Neural-network predictions for possibly hypothetical materials.

ML-r2SCANh predicts that rhombohedral ZrCaO3 (R3m, rhombohedral) (remark: without LO-TO splitting) has a top zone-centre optical mode of 708 1/cm.
ML-DFT-r2SCAN predicts that hexagonal MoN2 (P63/mmc, hexagonal) (remark: without LO-TO splitting) has a top zone-centre optical mode of 1065 1/cm.
ML-r2SCAN+rVV10 predicts that orthorhombic AlK3Sb2 (Ibam, orthorhombic) (remark: without LO-TO splitting) has a top zone-centre optical mode of 291 1/cm.
ML-r2SCAN+U gives orthorhombic Co2ErO5 (Pbam, orthorhombic) (remark: without LO-TO splitting) a top zone-centre optical mode of 722 1/cm.
ML-r2SCAN+U predicts that LaMnF5 (C2/c) (remark: without LO-TO splitting) has a top zone-centre optical mode of 496 1/cm.
ML-r2SCAN+U gives tetragonal Cr2Nd2SO12 (I-42m, tetragonal) (remark: without LO-TO splitting) a top zone-centre optical mode of 1096 1/cm.
ML-r2SCANh gives BeCoSbS2 (Pca21) (remark: without LO-TO splitting) a top zone-centre optical mode of 580 1/cm.
ML-DFT-r2SCAN gives monoclinic SnLi2Se3 (C2/c, monoclinic) (remark: without LO-TO splitting) a top zone-centre optical mode of 293 1/cm.
ML-DFT-r2SCAN gives Cu9Ni3AgPt3 (P4mm) (remark: without LO-TO splitting) a top zone-centre optical mode of 272 1/cm.
ML-r2SCAN+rVV10 predicts that monoclinic AlICl2 (C2/m, monoclinic) (remark: without LO-TO splitting) has a top zone-centre optical mode of 468 1/cm.
ML-r2SCAN+U gives Fe2ScTiO6 (R3) (remark: without LO-TO splitting) a top zone-centre optical mode of 684 1/cm.
ML-r2SCAN+rVV10 gives cubic LiTe3 (Im-3m, cubic) (remark: without LO-TO splitting) a top zone-centre optical mode of 170 1/cm.
ML-DFT-r2SCAN gives Ca5SnSe6 (C2/m) (remark: without LO-TO splitting) a top zone-centre optical mode of 224 1/cm.
ML-DFT-r2SCAN gives tetragonal VTi (I41/amd, tetragonal) (remark: without LO-TO splitting) a top zone-centre optical mode of 256 1/cm.
ML-DFT-r2SCAN predicts that Tl2Po5 (C2/m) (remark: without LO-TO splitting) has a top zone-centre optical mode of 126 1/cm.
ML-DFT-r2SCAN gives rhombohedral AlNaK2H6 (R-3m, rhombohedral) (remark: without LO-TO splitting) a top zone-centre optical mode of 1535 1/cm.